All values below are estimates from a machine-learned model of what the named method would give, not calculations or measurements. Some random noise has been added.

For the fluorine interstitial at the RhSi/Si(001) interface (remark: an idealized interface), the segregation energy at the ML-estimated r²SCAN level of theory is about -1.5 eV.
The entry for magnesium on a host lattice site at the interface of Si$_{3}$Ge(001) with an overlayer of a-Sc$_{2}$O$_{3}$ (remark: an idealized interface; a learned potential made the glass) records the ML-estimated r²SCAN best-site segregation energy as -1.5 eV.
The ML-estimated r²SCAN value of the dopant segregation energy for substitutional antimony on the Si site at the boundary between Si(111) and a film of YSb (rock salt) (remark: an idealized interface) is about -2.5 eV.
The ML-estimated r²SCAN result for the energy of segregation (dopant at the optimal interface site minus dopant in the semiconductor) of interstitial chlorine placed at the CoSi-on-Si(110) interface (remark: an idealized interface) is about -4.3 eV.
ML-estimated r²SCAN predicts the energy of segregation (dopant at the optimal interface site minus dopant in the semiconductor) for the Au_i defect at the plane of contact between Hf$_{5}$Ge$_{3}$ and Si(001) (remark: an idealized interface) to be -3.1 eV.
Within ML-estimated r²SCAN, the dopant segregation energy (positive if the dopant prefers the semiconductor interior to every interface site) for phosphorus on the Si sublattice at the Si(111) face beneath a layer of Pt (fcc) (remark: an idealized interface) comes to -1.0 eV.
Next is zinc at an interstitial site at the interface of CaSi (CrB type) on Ge(001) (remark: an idealized interface), where ML-estimated r²SCAN puts the interface segregation energy (referenced to the dopant inside the semiconductor, negative if the best interface site attracts it) at about -2.37 eV.
Within the ML-estimated r²SCAN approximation, the interface segregation energy (lowest-energy interface site minus semiconductor bulk site) for phosphorus on the Ge sublattice sitting between the PtGa$_{2}$ film and the Ge(111) surface (remark: an idealized interface) takes the value about -1.6 eV.
Q: What is the ML-estimated r²SCAN solute segregation energy (energy with the dopant at its preferred interface site less that with it in the semiconductor) for interstitial palladium at the interface between Zr$_{5}$Ge$_{3}$ and Si(001) (remark: an idealized interface)? A: -1.71 eV.
The ML-estimated r²SCAN data give the interface segregation energy (referenced to the dopant inside the semiconductor, negative if the best interface site attracts it) for an interstitial sodium atom at the junction of a-Hf$_{0.6}$Mg$_{0.4}$O$_{1.6}$ and Si(001) (remark: an idealized interface; a learned potential made the glass) as -3.2 eV.
What does ML-estimated r²SCAN give for the segregation energy (dopant energy at the best interface site minus that inside the semiconductor) of interstitial vanadium at the interface that SiGe(001) forms with Zr$_{5}$Ge$_{3}$ (remark: an idealized interface)? -2.04 eV.
The interface segregation energy (referenced to the dopant inside the semiconductor, negative if the best interface site attracts it) for interstitial carbon at the boundary between Si(001) and a film of Rh$_{2}$Sb (remark: an idealized interface), according to ML-estimated r²SCAN, is -2.1 eV.
For aluminum at an interstitial site at the buried interface of TaSi$_{2}$ (CrSi2 type)-covered Ge(110) (remark: an idealized interface), ML-estimated r²SCAN gives the bulk-to-interface transfer energy (dopant energy at the best interface site minus that in the semiconductor) as -2.61 eV.
For an interstitial palladium atom where MgGa$_{2}$ meets Si(111) (remark: an idealized interface), the dopant segregation energy (positive if the dopant prefers the semiconductor interior to every interface site) at the ML-estimated r²SCAN level of theory is -2.5 eV.
What does ML-estimated r²SCAN give for the segregation energy (dopant energy at the best interface site minus that inside the semiconductor) of substitutional aluminum at the interface between Sc and SiGe(001) (remark: an idealized interface)? -1.00 eV.
The ML-estimated r²SCAN result for the segregation energy of HfH$_{2}$ on Si(001) with one antimony atom in place of a host Si atom at the interface (remark: an idealized interface) is -0.7 eV.
